ML-r²SCAN+rVV10 gives amorphous Co57La36Y7 oxide (remark: a learned potential made the glass) a volumetric mass density of 5.96 g/cc.